Predictions of a model fitted to DFT:

According to ML-r2SCAN on a learned potential's paths, Nb vacancy hopping in Nb11Ga5 (#221) (path: the easiest) has a diffusion barrier of 0.7 eV.
According to ML-r2SCAN+U on a learned potential's paths, migration of the Sc interstitial in Pd2Sc2O7 (#227) (ion charge: 3, path: the easiest) has a diffusion barrier of 1.9 eV.
According to ML-r2SCAN on a learned potential's paths, Ca vacancy hopping in Ca3SrTa2O9 (#194) (ion charge: 2, path: the easiest) has a diffusion barrier of 1.4 eV.
According to ML-r2SCAN on a learned potential's paths, Ba migration by the vacancy mechanism in Ba5Hg3O (P4/mmm) (path: the easiest) has a diffusion barrier of 0.5 eV.
At the ML-r2SCAN on a learned potential's paths level, O migration by the vacancy mechanism in La3Gd3Nb2O14 (P21/c) (charge: -2, path: the easiest) shows a diffusion barrier of 0.6 eV.
At the ML-r2SCAN on a learned potential's paths level, Ge vacancy hopping in Ga4GeS4 (#205) (ion charge: 1, path: the easiest) shows a diffusion barrier of 2.1 eV.
At the ML-r2SCAN on a learned potential's paths level, Na migration by the vacancy mechanism in Na2O (Fm-3m) (charge: 1, path: the easiest) shows a diffusion barrier of 0.3 eV.
According to ML-r2SCAN on a learned potential's paths, N vacancy hopping in Ti5N6 (#65) (path: the easiest) has a diffusion barrier of 2.7 eV.